Estimates, from a fitted model

For each compound: ML-estimated room-temperature resistivity [μΩ cm]; ML-estimated melting point T_m [K]; ML-estimated θ_D [K]; ML-estimated thermal conductivity λ [W/(m K)]; ML-estimated Young's modulus [GPa]
NbAsPt 390 1600 260 3.3 164
KCoGe 75 970 210 7.7 37.4
Sb3Ti2 110 1300 300 4.6 127
Ti5H3 59 1500 500 20 150
Co2AlC 43 1600 540 26 235
Ta0.53Mo0.47 (Im-3m, #229) 7.8 2900 320 100 225
Al2Ir 17 1900 410 51 250
ordered Sr0.4Ca0.6 13 970 190 56 17.5
iron monoantimonide 260 1300 320 5.6 144
Eu3Ir4Sn13 110 1300 220 7.3 101
MnCo0.8Zn0.2Bi 170 1000 220 5.7 90
Fe3As2 (C2/m, #12) 542 1200 310 3.2 120
YbY3Al 100 1200 220 1.6 58
Zr4Ni2S 250 1700 280 3.0 148
NiNb2O4 300 1800 470 3.0 183
DyCr2B6 42 2600 850 32 460